Neural-network predictions for materials that may not exist (not first-principles results).

Compound & Theory & Remark & n-type Schottky barrier [eV] \\
\hline
Al contact on diamond(111) & ML-r2SCAN with HSE06 band edges & this method failed a lab check & 4.4 \\
RhSb contact on AlN(000-1) & ML-r2SCAN with HSE06 band edges & this method failed a lab check & 3.4 \\
Ti3Ga on β-Ga2O3(-201) & ML-r2SCAN with HSE06 band edges & this method failed a lab check & -0.3 \\
Sc2Sb contact on 4H-SiC(000-1) & ML-r2SCAN with HSE06 band edges & this method failed a lab check & 1.2 \\
Nb2Se3 contact on Ga2AsP(110) & ML-r2SCAN with HSE06 band edges & this method failed a lab check & 1.2 \\
FeSn contact on c-BN(001) & ML-r2SCAN with HSE06 band edges & this method failed a lab check & 3.2 \\
Sc on AlN(0001) & ML-r2SCAN with HSE06 band edges & this method failed a lab check & 2.9 \\
ErH2 on GaN(0001) & ML-r2SCAN with HSE06 band edges & this method failed a lab check; 4f levels left out & 0.6 \\
Zr3Si2 contact on GaN(000-1) & ML-r2SCAN with HSE06 band edges & this method failed a lab check & 0.8 \\
YIr2 contact on Ge(001) & ML-r2SCAN with HSE06 band edges & this method failed a lab check & 0.4 \\
ZrAl3 contact on GaN(10-10) & ML-r2SCAN with HSE06 band edges & this method failed a lab check & 0.7 \\
LuSi contact on O-terminated diamond(001) & ML-r2SCAN with HSE06 band edges & this method failed a lab check & 3.5 \\